At the ML-r2SCAN level, Ru2WTa3 (P4/mmm) shows a predicted band-gap energy of 0.0 eV.
At the ML-r2SCAN+rVV10 level, In6Ga2Sn3Te12PbS4 (Cc) shows a predicted band-gap energy of 1.2 eV.